According to ML-HSE06, substitutional iron on the boron site in Ba7Zr(BO3)6 [No. 148] (remark: further charges may be stable) has a (0/1−) thermodynamic transition level above the valence band edge of 3.07 eV.